## Ac(100)/rhombohedral CuAlO$_{2}$(01-12) contact
ML-r²SCAN+rVV10 with HSE06 band edges results
remark: this method failed a lab check
n-type Schottky barrier: 1.03 eV

## Pt(100)/SrMg$_{2}$Sb$_{2}$(0001) contact
ML-r²SCAN+rVV10 with HSE06 band edges results
remark: this method failed a lab check
n-type Schottky barrier: 0.51 eV

## AuSn$_{4}$(010)/XeF$_{2}$(101) contact
ML-r²SCAN+rVV10 with HSE06 band edges results
remark: this method failed a lab check
n-type Schottky barrier: 0.93 eV

## I4/mmm ZrAl3(001) on C2/m Ga4GeO8(20-1)
ML-r²SCAN+rVV10 with HSE06 band edges results
remark: this method failed a lab check
n-type Schottky barrier: 0.17 eV

## YP(100)/SnNb$_{2}$O$_{6}$(100) contact
ML-r²SCAN+rVV10 with HSE06 band edges results
remark: this method failed a lab check
n-type Schottky barrier: 0.86 eV

## AlB2-type YSi$_{2}$(10-10)/BaSnO$_{3}$(100) contact
ML-r²SCAN+rVV10 with HSE06 band edges results
remark: this method failed a lab check
n-type Schottky barrier: -0.48 eV

## NiSi$_{2}$(110)/AlGa$_{3}$N$_{4}$(010) [wurtzite (11-20)] contact
ML-r²SCAN+rVV10 with HSE06 band edges results
remark: this method failed a lab check
n-type Schottky barrier: 1.10 eV

## Ta$_{2}$Ni(101)/Th$_{3}$N$_{4}$(0001) contact
ML-r²SCAN+rVV10 with HSE06 band edges results
remark: this method failed a lab check
n-type Schottky barrier: 0.54 eV